{"compound": "Ba2NaAsSe", "space_group": "P6_3/mmc", "system": "neutral Se vacancy (V(Se)), Se-rich", "method": "ML-r²SCAN+rVV10", "E_f [eV]": 5.0}
{"compound": "Y7Mn8VTe8O48", "space_group": "P-1", "system": "neutral vanadium vacancy (Vac(V)), V-rich", "method": "ML-r²SCAN+U", "E_f [eV]": 10.6}
{"compound": "Mg3TaTi6WSe13", "space_group": "R-3m", "system": "neutral Ta vacancy (V(Ta)), Ta-rich", "method": "ML-r²SCAN+rVV10", "E_f [eV]": 0.1}
{"compound": "UZrTa2C4", "space_group": "P2/m", "system": "neutral C vacancy (V(C)), C-rich", "method": "ML-r²SCAN", "E_f [eV]": 1.3}
{"compound": "CrTe2O5", "space_group": "P-1", "system": "neutral O vacancy (V(O)), O-rich", "method": "ML-r²SCAN+U", "E_f [eV]": 2.8}
{"compound": "Pd7Bi2Te2", "space_group": "C2/m", "system": "neutral Te vacancy (V(Te)), Te-rich", "method": "ML-GGA-PBEsol", "E_f [eV]": 1.7}
{"compound": "Ti2CdN", "space_group": "Cmcm", "system": "neutral Cd vacancy (V(Cd)), Cd-rich", "method": "ML-r²SCAN", "E_f [eV]": 1.6}
{"compound": "SrTaS3", "space_group": "P6_3/mmc", "system": "neutral Ta vacancy (V(Ta)), Ta-rich", "method": "ML-r²SCAN+rVV10", "E_f [eV]": 2.2}
{"compound": "CoSc2IO8", "space_group": "Cmmm", "system": "neutral O vacancy, O-rich", "method": "ML-r²SCAN", "E_f [eV]": 1.7}
{"compound": "ErPt2", "space_group": "Cmmm", "system": "neutral Er vacancy (V(Er)), Er-rich", "method": "ML-r²SCAN", "E_f [eV]": 4.6}
{"compound": "Ga2CuGe2BPd6", "space_group": "Cm", "system": "neutral Ga vacancy (V(Ga)), Ga-rich", "method": "ML-r²SCAN", "E_f [eV]": 1.5}
{"compound": "MgBPO5", "space_group": "P3_1", "system": "neutral O vacancy (V(O)), O-rich", "method": "ML-r²SCAN", "E_f [eV]": 4.7}
{"compound": "Co2Al11", "space_group": "I-43m", "system": "neutral Co vacancy, Co-rich", "method": "ML-r²SCAN", "E_f [eV]": 2.4}
{"compound": "K2LiTa3O9", "space_group": "Pbam", "system": "neutral Ta vacancy (V(Ta)), Ta-rich", "method": "ML-r²SCAN", "E_f [eV]": 15.4}
{"compound": "Sc2Zr4N3", "space_group": "P4_2/mnm", "system": "neutral N vacancy (V(N)), N-rich", "method": "ML-r²SCAN", "E_f [eV]": 4.4}
{"compound": "UIn2Te4", "space_group": "P4/nnc", "system": "neutral Te vacancy, Te-rich", "method": "ML-r²SCANh", "E_f [eV]": 2.0}